Estimated by a model fitted to DFT

When monoclinic Ir₄Si₅ (001) deposited on orthorhombic indium monosulfide (101) is calculated with surrogate r2SCAN+rVV10 (remark: this method failed a lab check: work of separation), the ideal work of separation (W_sep) is 1.77 J/m². We ran surrogate r2SCAN+rVV10 on D022 NbGa₃ (101) deposited on wurtzite-derived Zn₂PN₃ (100) (remark: this method failed a lab check: work of separation) and found that its ideal work of separation (W_sep) is 1.42 J/m². We ran surrogate r2SCAN+rVV10 on CuPd (110) on a B-terminated ditantalum boride (001) substrate (remark: this method has passed no lab check, and failed one on pairs that react) and found that its separation work is 4 J/m². We ran surrogate r2SCAN+rVV10 on cubic potassium bromide (100) deposited on cubic aluminum phosphide (110) and found that its ideal work of separation (W_sep) is 0.28 J/m².